# Surrogate-model predictions for possibly hypothetical materials

Q: What does ML-DFT-r2SCAN give for silicon magnesium oxynitride glass (Mg/(Si+Mg) = 0.15, N/(N+O) = 0.2) (remark: a learned potential made the glass)?
A: The static dielectric constant is 5.64.

Task: estimate the ML-DFT-r2SCAN result for Hf0.71Al0.21P0.08O1.94 glass (remark: a learned potential made the glass).
Answer: static dielectric constant 15.2